# A fitted model's guesses for materials that may not exist

compound  functional  VBM of the film relative to the substrate [eV]
orthorhombic AlGaN2(110) [wurtzite (10-10)]/tetragonal AlGaAs2(100) [zincblende (110)] interface  ML-r²SCAN+rVV10 with HSE06 band edges  -1.97
cubic LiCl(100)/tetragonal NiF2(101) interface  ML-r²SCAN+rVV10 with HSE06 band edges  0.35
Fd-3m C(110) on P-3m1 CaMg2Bi2(10-11)  ML-r²SCAN+rVV10 with HSE06 band edges  -1.61
Cmc21 BaZnF4(010) on P4mm BaTiO3(100)  ML-r²SCAN+rVV10 with HSE06 band edges  -2.18
cubic KBr(100)/cubic ZnTe(100) interface  ML-r²SCAN+rVV10 with HSE06 band edges  -2.77
rhombohedral RbLaO2(0001)/SiC(100) (F-43m) interface  ML-r²SCAN+rVV10 with HSE06 band edges  0.90
cubic PbTiO3(100)/trigonal CaMg2N2(0001) interface, lattice match 2  ML-r²SCAN+rVV10 with HSE06 band edges  -1.35
orthorhombic perovskite YScO3(001)/cubic BaO(100) interface, lattice match 2  ML-r²SCAN+rVV10 with HSE06 band edges  -0.86
cubic Si(110)/cubic SrF2(110) interface  ML-r²SCAN+rVV10 with HSE06 band edges  6.07
Pmc21 AlInN2(010) [wurtzite (10-10)] on Cmc21 Y3GaO6(110)  ML-r²SCAN+rVV10 with HSE06 band edges  1.34
F-43m BP(110) on P63mc ZnO(11-20)  ML-r²SCAN+rVV10 with HSE06 band edges  2.02
cubic RuSe2(100)/tetragonal Pb2ZrTiO6(110) [perovskite (100)] interface  ML-r²SCAN+rVV10 with HSE06 band edges  -0.13